Machine-learning estimates, not calculations

Task: estimate the ML-predicted r2SCAN result for vacancy-assisted Cd on Al sites (with V_Al), q = -4 in Al2O3 (θ-phase).
Answer: energy barrier for diffusion (excluding formation) 2.38 eV

Q: What does ML-estimated HSE06 give for the V_O-Hf_i pair in monoclinic HfO2 (remark: shallow levels aren't counted)?
A: The transition level below conduction band (+6/+4) is 3.23 eV.